Rough figures, taken from calculations and perturbed at random

formula; symmetry; system; theory; remark; result
zinc-blende SiGe; F-43m; P_Si-H_i pair, an ordered alloy; approximate HSE06; P_Si(+1) can rearrange into a lower defect; binding energy at E_F = the conduction band's bottom 0.02 eV
Hf0.5Zr0.5O2 in hafnia's polar orthorhombic form, with Hf and Zr in alternate (001) planes; -; complex of substitutional silicon on the hafnium sublattice and silicon at a hafnium site; approximate HSE06; -; binding energy of the +1 complex 1 eV